Estimates for ideal, clean interfaces

Crystal  Method  Work of separation [J/m²]
tetragonal NbP (001) covered by cubic Al (110)  ML-estimated r2SCAN+rVV10  3.32